The following values are all machine-learning estimates of the named functional's results, rather than calculations or measurements. Some random noise has been added.

[ML-estimated r2SCAN+rVV10] The separation energy per unit area (after relaxation, impurity kept on the side that minimizes the energy) for tetragonal zirconia-type HfO2(001) coated with Cd(0001), with 3.4 C atoms per square nanometre at the boundary (remark: this method failed a lab check: a work of adhesion's change between two substrates) is 0.3 J/m2.
Modelling Al on the Si sublattice located at the Si(110)/BaGe6 boundary (remark: an idealized interface) with ML-estimated r2SCAN, one finds that the interface segregation energy (referenced to the dopant inside the semiconductor, negative if the best interface site attracts it) is -0.5 eV.
The ML-estimated HSE06 data give the defect-defect binding energy for a defect pair in germanium with interstitial H next to a single Cl atom replacing Ge (remark: all defects neutral) as 1.6 eV.
Entry for the vacancy-dopant cluster Be4V in Si with the F interstitial attached: ML-estimated HSE06 interstitial detachment energy (cost of moving the added interstitial far from the cluster, all species neutral) = 3.7 eV.
The short answer is that the ML-estimated r2SCAN+rVV10 work of adhesion (energy per area to part the interface into relaxed surfaces, leaving the impurity where the energy is lower) for Bi(0001) in contact with W-ended tungsten carbide-type WC(0001) across an interface containing Cl at 1.71 monolayer coverage (remark: this method has passed no lab check, and failed one on pairs that react) is about 0.3 J/m².
The ML-estimated r2SCAN result for the segregation energy (best interface site versus semiconductor bulk, negative values favour pile-up) of an interstitial Ta atom in the interfacial region of GdSi2/Ge(111) (remark: an idealized interface) is about -4.2 eV.
Evaluating the film-substrate work of separation (including relaxation, with the impurity remaining on the surface where it is more stable) for Au(111) on RuO2(100) (rutile structure) with a sheet density of 8.2e14 Si atoms per cm² trapped beneath the film (remark: not checked against measurements) with ML-estimated r2SCAN gives about 0.6 J/m².
Based on ML-estimated HSE06, the neutral complex binding energy for an extra S atom between lattice sites as a nearest neighbour of the F-on-O substitution in wurtzite BeO is estimated at about 4.7 eV.
For the neutral complex binding energy for a defect pair in ZnSe (F-43m) with one Zn atom in an interstitial position next to an extra Fe atom between lattice sites, the ML-estimated HSE06 value is 1.3 eV.
Property: segregation energy per atom (most stable interface position minus a position inside the semiconductor); system: a single N interstitial at the W2B/Ge(110) interface (remark: an idealized interface); ML-estimated r2SCAN value: -2.2 eV.
With ML-estimated HSE06, the binding energy for the nearest-neighbour configuration of Br at a site normally held by O and an interstitial F atom in α-quartz SiO2 (remark: all defects neutral) is 4.9 eV.
